Estimates, from a fitted model

For each compound: ML-estimated band gap [electron-volts]; ML-estimated bulk modulus [GPa]; ML-estimated enthalpy of formation [eV/at.]; ML-estimated volume per atom [Å³/atom]; ML-estimated static dielectric constant
Ba₇(SiS₃)₅ 4.04 38.6 -1.81 26.2 10.7
Cs₂Sr₂.₉₇Ca₀.₀₃P₄O₁₄ 6.66 43.4 -2.96 16.55 7.7
Co₃Sn₁.₄₈In₀.₅₂S₂ (cobalt tin indium sulfide) 0.29 103 -0.39 15.72 36.3
TlGe₅BO₁₂ 4.36 79 -1.93 13.19 9.8
CaBr₀.₀₄Cl₁.₉₆ 7.59 25.6 -2.75 28.2 6.2
Ba3Se2O9 4.84 55 -2.18 15.89 11.5
PC₂ (space group #33) 2.47 54 0.37 12.89 6.8
Sr₅Ta₂O₁₀ (strontium tantalum oxide) 4.54 112 -3.27 15.00 19.9